Neural-network predictions for materials that may not exist (not calculations).

ML-r²SCAN predicts that Sr3SnGeOs2 in Cmcm, No. 63 has a hydrostatic bulk modulus of 51 GPa.
ML-r²SCAN gives SrYb2SnO6 in R3 a hydrostatic bulk modulus of 140 GPa.
ML-r²SCAN predicts that Ti2Fe2IrRhAl2 in Cm, No. 8 has a hydrostatic bulk modulus of 220 GPa.
ML-r²SCAN predicts that Zr6As2Se in C2/m, No. 12 has a hydrostatic bulk modulus of 124 GPa.
ML-r²SCAN gives ordered Sc2Sn0.75Ge0.25N in P-1, No. 2 a hydrostatic bulk modulus of 111 GPa.
ML-r2SCAN+U predicts that sodium titanium pyrophosphate in P2_1/c, No. 14 has a hydrostatic bulk modulus of 66 GPa.
ML-r2SCAN+rVV10 gives C8H6N6NiGe in C2/c a hydrostatic bulk modulus of 13 GPa.
ML-r2SCAN+U gives CoThO3 in P1, No. 1 a hydrostatic bulk modulus of 159 GPa.
ML-r²SCAN predicts that V2Cr3Fe3N8 in Fm-3m, No. 225 has a hydrostatic bulk modulus of 244 GPa.
ML-r²SCAN gives LaRuGa6 in P4/mmm, No. 123 a hydrostatic bulk modulus of 92 GPa.
ML-r²SCAN predicts that Sr8Tl2Bi in C2/m, No. 12 has a hydrostatic bulk modulus of 20 GPa.
ML-r²SCAN gives FFe3Ge2 in P63/mmc a hydrostatic bulk modulus of 85 GPa.
ML-r²SCAN predicts that YSc2 in P6/mmm has a hydrostatic bulk modulus of 47 GPa.
ML-r²SCAN gives CaMg3Zn4 in Pmma, No. 51 a hydrostatic bulk modulus of 48 GPa.
ML-r²SCAN predicts that Be3In8Ga4S21 in P-1, No. 2 has a hydrostatic bulk modulus of 49 GPa.
ML-r2SCAN+rVV10 predicts that AgBa2InTe4 in I-42m has a hydrostatic bulk modulus of 33 GPa.
ML-r²SCAN gives Al4Ge3 in I4/mmm a hydrostatic bulk modulus of 76 GPa.
ML-r2SCAN+rVV10 gives Y2Ti3O9 in Pna2_1, No. 33 a hydrostatic bulk modulus of 173 GPa.
ML-r²SCAN predicts that Mo3Ga3C in Fd-3m, No. 227 has a hydrostatic bulk modulus of 215 GPa.
ML-r²SCAN gives HfOsP in P-62m a hydrostatic bulk modulus of 254 GPa.
ML-r²SCAN predicts that VZn2Al8 in C2/m has a hydrostatic bulk modulus of 92 GPa.
ML-r²SCAN gives Sc3RhCu in Cmcm a hydrostatic bulk modulus of 95 GPa.
ML-r²SCAN gives PtAuBi in F-43m, No. 216 a hydrostatic bulk modulus of 121 GPa.
ML-r2SCAN+rVV10 predicts that Na2Pd2In in P-3m1, No. 164 has a hydrostatic bulk modulus of 36 GPa.